Estimates, from a fitted model

Each compound, then its ML-estimated band gap [eV]
Na0.12Ni0.88O is 3.6
Cu2ZnSn0.28Ge0.72S4 is 1.9
Cu2Cd0.7Zn0.3GeSe4 is 1.3
Cs3Bi0.84Sb1.16F9 is 4.4
Li2Zr0.92Ti0.08N2 is 2.3
La4GaSbS9 is 2.3
TbTmO3 is 5.5
GdTlSe6P2 is 2.0